Machine-learning estimates, not calculations

estimated r2SCAN+rVV10 predicts that an anti-ThCr2Si2-type Gd2BiO2(001)/orthorhombic Pd3Te2(021) junction has a work of separation W_sep of 2.44 J m-2.
estimated r2SCAN+rVV10 gives a hexagonal AgCoO2(0001)/monoclinic YTaO4(001) junction a work of separation W_sep of 1.05 J m-2.
estimated r2SCAN+rVV10 gives an orthorhombic ZrPtGe(001)/orthorhombic SnS(100) junction (remark: this method failed a lab check: work of separation) a work of separation W_sep of 1.16 J m-2.
estimated r2SCAN+rVV10 predicts that a tetragonal Co2B(110)/hexagonal MoC(10-10) junction has a work of separation W_sep of 5.42 J m-2.
estimated r2SCAN+rVV10 gives a cubic TiPtGe(100)/layered hexagonal MgMoN2(10-12) junction a work of separation W_sep of 2.57 J m-2.
estimated r2SCAN+rVV10 predicts that a B2 TbZn(100)/tetragonal ZnGeAs2(100) junction (remark: this method failed a lab check: work of separation) has a work of separation W_sep of 2.73 J m-2.
estimated r2SCAN+rVV10 gives a β-BiF3(100)/cubic SnTe(100) junction a work of separation W_sep of 0.42 J m-2.
estimated r2SCAN+rVV10 predicts that a hexagonal SrPd5(10-10)/P-Ti3AlC(110) junction has a work of separation W_sep of 5.45 J m-2.
estimated r2SCAN+rVV10 predicts that a tetragonal Ta2Ni(110)/rhombohedral CaCO3(0001) junction (remark: this method failed a lab check: work of separation) has a work of separation W_sep of 1.4 J m-2.
estimated r2SCAN+rVV10 predicts that an orthorhombic V3B4(110)/hexagonal MoTe2(0001) junction (remark: this method failed a lab check: work of separation) has a work of separation W_sep of 0.94 J m-2.
estimated r2SCAN+rVV10 predicts that a cubic FeCo(110)/monoclinic TaSe3(001) junction has a work of separation W_sep of 2.04 J m-2.
estimated r2SCAN+rVV10 predicts that a marcasite-type NiSb2(010)/cubic LaZn(110) junction has a work of separation W_sep of 2.27 J m-2.
estimated r2SCAN+rVV10 gives a hexagonal Hf5Al3N(10-11)/tetragonal MnGa(001) junction a work of separation W_sep of 3.37 J m-2.
estimated r2SCAN+rVV10 gives Co(0001) on a Si3N4(0001) (β-silicon nitride structure) substrate (remark: this method failed its lab check) a work of separation W_sep of 2.64 J m-2.
estimated r2SCAN+rVV10 gives Pmmn Cu3Al(001) on Pmna PdP2O6(210) (remark: this method failed a lab check: work of separation) a work of separation W_sep of 1.85 J m-2.
estimated r2SCAN+rVV10 predicts that I41md TaP(101) on I4/mmm HfH2(101) has a work of separation W_sep of 2.92 J m-2.